Estimates, from a fitted model

For each compound: ML-estimated band gap [electron volts]; ML-estimated Debye temperature [K]
Ba$_{0.03}$Sr$_{1.97}$CdTeO$_{6}$ | 3.87 384
La$_{4}$InSbSe$_{9}$ | 1.50 218
KBi$_{2}$SbO$_{6}$ | 2.82 289
Cs2Cd2S3 | 3.12 171
RbLa2Ag3Te5 | 1.37 162
Sb$_{2}$Se$_{2.5}$S$_{0.5}$ (Pnma) | 1.19 181
NaInGe2S6 (Pnma) | 2.74 240
HgH$_{8}$C$_{6}$Cl$_{2}$N$_{2}$ | 3.08 198